Surrogate-model predictions

According to ML-HSE, Mn on Al's site next to interstitial vanadium (V, which isn't a vacancy) in wurtzite AlN (space group P63mc) (remark: shallow levels aren't counted) has a transition level ε(+/0) measured from the VBM of 3.33 eV.
At the ML-predicted HSE level, the Ta–Ta complex (Ta_Hf–Ta_Hf) in monoclinic ordered Hf0.5Zr0.5O2 (space group No. 7) (an ordered alloy) (remark: shallow levels aren't counted) shows a transition level ε(3-/4-) measured from the VBM of 5.35 eV.
According to ML-HSE, Li on Ga's site next to Na on Ga's site in β-Ga2O3 (space group C2/m) (remark: shallow levels aren't counted) has a transition level ε(2-/3-) measured from the VBM of 2.38 eV.
According to ML-HSE, the Te–N complex (Te_O–N_O) in argutite (germanium oxide) (remark: shallow levels aren't counted) has a transition level ε(3+/2+) measured from the VBM of 1.02 eV.
At the ML-estimated HSE level, Zr on Zn's site next to interstitial H in zinc-blende ZnS (space group F-43m) (remark: shallow levels aren't counted) shows a transition level ε(3+/+) measured from the VBM of 0.95 eV.
According to ML-predicted HSE, the La–C complex (La_In–C_In) in indium monophosphide (InP) (remark: shallow levels aren't counted) has a transition level ε(+/-) measured from the VBM of 1.29 eV.
According to ML-predicted HSE, Ge on Al's site next to P on Al's site in α-Al2O3 (space group R-3c) (remark: shallow levels aren't counted) has a transition level ε(-/3-) measured from the VBM of 6.32 eV.
According to estimated HSE, the Co–C complex (Co_i–C_i) in 4H-carborundum (space group No. 186) (remark: shallow levels aren't counted) has a transition level ε(2+/+) measured from the VBM of 0.67 eV.
According to ML-estimated HSE, Ta on W's site next to interstitial O in 2H-WSe2 (space group P63/mmc) (remark: shallow levels aren't counted) has an acceptor ionization energy (0/-) of 0.16 eV.
At the ML-HSE level, the Nb–Ag complex (Nb_Hf–Ag_Hf) in monoclinic hafnium dioxide (remark: shallow levels aren't counted) shows a transition level ε(2-/3-) measured from the VBM of 4.5 eV.
At the ML-estimated HSE level, Sb on Ga's site next to interstitial Mn in zinc-blende GaP (space group F-43m) (remark: shallow levels aren't counted) shows a transition level ε(3+/2+) measured from the VBM of 0.47 eV.
According to ML-predicted HSE, the Sn–Ga complex (Sn_Si–Ga_Si) in alpha-quartz silicon(IV) oxide (space group No. 154) (remark: shallow levels aren't counted) has an acceptor ionization energy (0/-) of 1.58 eV.
According to surrogate HSE, the P–C complex (P_O–C_La) in A-lanthanum(III) oxide (remark: shallow levels aren't counted) has a transition level ε(0/2-) measured from the VBM of 4.14 eV.
At the ML-predicted HSE level, the Na–Mn complex (Na_i–Mn_Ga) in gallium mononitride (GaN) (remark: shallow levels aren't counted) shows a transition level ε(+/0) measured from the VBM of 1.14 eV.
At the ML-predicted HSE level, Hf on Ti's site next to Mg on Ti's site in tetragonal SrTiO3 (space group I4/mcm) (remark: shallow levels aren't counted) shows a transition level ε(0/2-) measured from the VBM of 0.76 eV.
According to surrogate HSE, the Ta–Ga complex (Ta_Sc–Ga_Sc) in cubic scandium(III) oxide (space group No. 206) (remark: shallow levels aren't counted) has an acceptor ionization energy (0/-) of 5.19 eV.
According to ML-predicted HSE, the Pd–Ga complex (Pd_Si–Ga_Si) in elemental silicon (Si) (remark: shallow levels aren't counted) has an acceptor ionization energy (0/-) of 0.78 eV.
At the ML-HSE level, the Ni–Al complex (Ni_C–Al_C) in cubic carbon (C) (space group No. 227) (remark: shallow levels aren't counted) shows a transition level ε(2-/3-) measured from the VBM of 4.98 eV.
According to ML-HSE, the Sr–Mo complex (Sr_In–Mo_In) in bixbyite indium sesquioxide (space group No. 206) (remark: shallow levels aren't counted) has a transition level ε(2+/+) measured from the VBM of 2.01 eV.
According to surrogate HSE, Cl on O's site next to P on Zr's site in monoclinic ZrO2 (space group P21/c) (remark: shallow levels aren't counted) has a transition level ε(0/2-) measured from the VBM of 4.56 eV.
At the estimated HSE level, the Si–C complex (Si_Sn–C_O) in rutile tin(IV) oxide (space group No. 136) (remark: shallow levels aren't counted) shows a transition level ε(6+/4+) measured from the VBM of 1.07 eV.
At the estimated HSE level, Lu on Sn's site next to N on O's site in α-SnO (space group P4/nmm) (remark: shallow levels aren't counted) shows a transition level ε(-/2-) measured from the VBM of 0.45 eV.
According to surrogate HSE, the In–Cd complex (In_Ce–Cd_Ce) in cubic cerium(IV) oxide (remark: shallow levels aren't counted) has a transition level ε(-/3-) measured from the VBM of 1.25 eV.
According to estimated HSE, the Ta–Ba complex (Ta_Zn–Ba_Zn) in monoclinic indium gallium zinc oxide (InGaZnO4) (space group No. 10) (an ordered alloy) (remark: shallow levels aren't counted) has a transition level ε(3+/2+) measured from the VBM of 2.48 eV.
At the ML-predicted HSE level, the Sc–Hf complex (Sc_Si–Hf_Si) in sinoite (disilicon dinitride oxide) (remark: shallow levels aren't counted) shows a transition level ε(-/3-) measured from the VBM of 6.36 eV.
At the ML-estimated HSE level, N on As's site next to a vacancy of Al in zinc-blende AlAs (space group F-43m) (remark: shallow levels aren't counted) shows a transition level ε(2-/3-) measured from the VBM of 1.43 eV.
According to ML-HSE, Ga on La's site next to interstitial Fe in rhombohedral LaAlO3 (space group R-3c) (remark: shallow levels aren't counted) has a transition level ε(3+/2+) measured from the VBM of 1.41 eV.
According to ML-HSE, the Nb–As complex (Nb_Mg–As_O) in magnesium monoxide (MgO) (remark: shallow levels aren't counted) has a transition level ε(+/0) measured from the VBM of 4.33 eV.
At the ML-HSE level, the W–Re complex (W_Hf–Re_Si) in tetragonal hafnium(IV) silicate (HfSiO4) (space group No. 141) (remark: shallow levels aren't counted) shows a transition level ε(3-/4-) measured from the VBM of 6.81 eV.
According to estimated HSE, the Ga–Al complex (Ga_As–Al_Ga) in gallium monoarsenide (GaAs) (remark: shallow levels aren't counted) has a transition level ε(-/2-) measured from the VBM of 0.87 eV.
At the estimated HSE level, Fe on Ti's site next to N on O's site in rutile TiO2 (space group P42/mnm) (remark: shallow levels aren't counted) shows a transition level ε(7+/5+) measured from the VBM of 0.62 eV.
At the surrogate HSE level, the In–Ga complex (In_B–Ga_B) in h-boron nitride (remark: shallow levels aren't counted) shows an acceptor ionization energy (0/-) of 4.73 eV.